formula  symmetry  method  remark  maximum zone-center phonon frequency (no LO-TO splitting) [cm-1]
K$_{4}$SiTe$_{4}$  P4$_{2}$/nmc  ML-r2SCAN+rVV10  without LO-TO splitting  340
PtRhO2  R-3m  ML-r2SCAN  without LO-TO splitting  668
Li$_{2}$MgN$_{2}$H$_{2}$  Pbcn  ML-r2SCAN  without LO-TO splitting  3082
C$_{7}$H$_{6}$FPO$_{4}$  C2/c  ML-r2SCAN+rVV10  without LO-TO splitting  3270
Sr$_{6}$Tm$_{2}$Ga$_{4}$O$_{15}$  Cc  ML-r2SCAN  without LO-TO splitting  767
Tm8Pu4S9  Cmmm  ML-r2SCAN  without LO-TO splitting  318
CaMnOSe  Cmc2$_{1}$  ML-r2SCAN  without LO-TO splitting  546
SrTm$_{2}$O$_{4}$  Pnma  ML-r2SCAN  without LO-TO splitting  627
SrCaVNiPO8  I41/a  ML-r2SCAN+U  without LO-TO splitting  1020
Hf$_{3}$Ga$_{2}$HgAs$_{6}$S$_{10}$  P1  ML-r2SCAN  without LO-TO splitting  419
Bi$_{3}$InO$_{6}$  P2  ML-r2SCANh  without LO-TO splitting  610
CaF$_{2}$·2H$_{2}$O  C2/m  ML-r2SCAN+rVV10  without LO-TO splitting  3623
Ba$_{2}$GaSn$_{3}$  P3m1  ML-r2SCAN  without LO-TO splitting  187
Sc$_{2}$O$_{2}$(SeO$_{3}$)  P2$_{1}$/c  ML-r2SCAN  without LO-TO splitting  880
LaTiNbO$_{6}$  P3  ML-r2SCAN+U  without LO-TO splitting  767
Ni16TiSi15O48  P1  ML-r2SCAN  without LO-TO splitting  1111
Sr$_{2}$CuSi$_{2}$O$_{7}$  P$\bar{4}$2$_{1}$m  ML-r2SCAN  without LO-TO splitting  1023
PrRu2SiC  P4/mnc  ML-r2SCAN  without LO-TO splitting  738
ErNi2ScO5  Pbam  ML-r2SCANh  without LO-TO splitting  682
Ag$_{4}$GeP$_{10}$  R3m  ML-r2SCAN  without LO-TO splitting  491
Sc$_{2}$PdGe$_{3}$  P2$_{1}$  ML-r2SCAN  without LO-TO splitting  267
Na$_{2}$HgSiS$_{4}$  P$\bar{3}$  ML-r2SCAN  without LO-TO splitting  553
RbKCrO$_{4}$  P2$_{1}$/m  ML-r2SCANh  without LO-TO splitting  952
Tm4SeSO4  P-1  ML-r2SCAN  without LO-TO splitting  597
ThHfZr$_{4}$Ge$_{2}$O$_{16}$  P2  ML-r2SCAN  without LO-TO splitting  785
NaNb$_{2}$O$_{5}$  C2/m  ML-HSE06  without LO-TO splitting  884
CaMg$_{3}$Mn$_{2}$SeO$_{10}$  Cmc2$_{1}$  ML-r2SCAN  without LO-TO splitting  811
C8H12CdN6S4  P21/c  ML-r2SCAN+rVV10  without LO-TO splitting  3375
Zr$_{3}$NbFe$_{3}$  P4/m  ML-r2SCAN  without LO-TO splitting  255
Mg3SbTe4  P-43m  ML-r2SCANh  without LO-TO splitting  261
Cu3VPSe3  R3m  ML-r2SCAN  without LO-TO splitting  439
Ba4CuHW  C2  ML-r2SCAN  without LO-TO splitting  585